# Machine-learning estimates for known or invented materials (not simulated directly)

| formula | space group | method | incompressibility [GPa] |
|---|---|---|---|
| NbAlB | Cmcm, No. 63 | ML-DFT (r2SCAN) | 190 |